Predictions of a model fitted to DFT for possibly hypothetical materials (not first-principles results):

Formula	Method	Remark	Effective work function (EWF) [eV]
Co₃Fe/SiO₂	ML-DFT (r2SCAN)	a learned potential made the glass; this method failed a lab check	4.21
largely disordered LaTc on amorphous Al2O3	ML-DFT (r2SCAN)	a learned potential made the glass; this method failed a lab check	3.18
largely disordered IrHf/Al₂O₃	ML-DFT (r2SCAN)	a learned potential made the glass; this method failed a lab check	3.82
HfV on amorphous SiO2	ML-DFT (r2SCAN)	a learned potential made the glass; this method failed a lab check	3.66
crystalline MoPd/Al₂O₃	ML-DFT (r2SCAN)	a learned potential made the glass; this method failed a lab check	4.63
Tl₃Co/ZrO₂, with 7 O/nm² at the interface	ML-DFT (r2SCAN)	a learned potential made the glass; this method failed a lab check	4.87
largely disordered V3La on amorphous Al2O3	ML-DFT (r2SCAN)	a learned potential made the glass; this method failed a lab check	3.24
crystalline WNb/ZrO₂, with 2 O/nm² at the interface	ML-DFT (r2SCAN)	a learned potential made the glass; this method failed a lab check	3.85
crystalline Zr3NbN4 on amorphous HfO2	ML-DFT (r2SCAN)	a learned potential made the glass; this method failed a lab check	3.42
AgY on amorphous ZrO2	ML-DFT (r2SCAN)	a learned potential made the glass; this method failed a lab check	3.57
BeTi/HfO₂	ML-DFT (r2SCAN)	a learned potential made the glass; this method failed a lab check	3.58
CuBa/SiO₂	ML-DFT (r2SCAN)	a learned potential made the glass; this method failed a lab check	2.85
SbW/HfO₂	ML-DFT (r2SCAN)	a learned potential made the glass; this method failed a lab check	4.50
Mn₃Ni/Al₂O₃	ML-DFT (r2SCAN)	a learned potential made the glass; this method failed a lab check	4.34
Ru₃Pb/Al₂O₃	ML-DFT (r2SCAN)	a learned potential made the glass; this method failed a lab check	4.33
Y₃Ti/SiO₂	ML-DFT (r2SCAN)	a learned potential made the glass; this method failed a lab check	3.21
crystalline Ti₃Au/ZrO₂, with 7 O/nm² at the interface	ML-DFT (r2SCAN)	a learned potential made the glass; this method failed a lab check	3.67
crystalline Zr3AlN4 on amorphous ZrO2 with 4.5 O/nm² between them	ML-DFT (r2SCAN)	a learned potential made the glass; this method failed a lab check	3.78
MnFe on amorphous HfO2	ML-DFT (r2SCAN)	a learned potential made the glass; this method failed a lab check	4.12
crystalline Ti₃NbN₄/SiO₂	ML-DFT (r2SCAN)	a learned potential made the glass; this method failed a lab check	3.53
crystalline Ta₃V/HfO₂, with 2 O/nm² at the interface	ML-DFT (r2SCAN)	a learned potential made the glass; this method failed a lab check	3.84
largely disordered Sc₃Ni/ZrO₂	ML-DFT (r2SCAN)	a learned potential made the glass; this method failed a lab check	3.53
Ag3Hf on amorphous ZrO2 with 4.5 O/nm² between them	ML-DFT (r2SCAN)	a learned potential made the glass; this method failed a lab check	4.01
AuSc/Al₂O₃	ML-DFT (r2SCAN)	a learned potential made the glass; this method failed a lab check	3.55
crystalline Mo3WC4 on amorphous ZrO2	ML-DFT (r2SCAN)	a learned potential made the glass; this method failed a lab check	4.22
largely disordered Mo₃La/ZrO₂	ML-DFT (r2SCAN)	a learned potential made the glass; this method failed a lab check	3.57
crystalline NbWC₂/HfO₂, with 4.5 O/nm² at the interface	ML-DFT (r2SCAN)	a learned potential made the glass; this method failed a lab check	4.16
crystalline HfAlN₂/Al₂O₃, with 7 O/nm² at the interface	ML-DFT (r2SCAN)	a learned potential made the glass; this method failed a lab check	4.67
crystalline Sr₃W/ZrO₂	ML-DFT (r2SCAN)	a learned potential made the glass; this method failed a lab check	3.49
largely disordered Pb/HfSiO₄, with 2 O/nm² at the interface	ML-DFT (r2SCAN)	a learned potential made the glass; this method failed a lab check	4.74
crystalline NbZnC₂/Al₂O₃	ML-DFT (r2SCAN)	a learned potential made the glass; this method failed a lab check	3.90
Ba₃Mg/HfO₂	ML-DFT (r2SCAN)	a learned potential made the glass; this method failed a lab check	3.24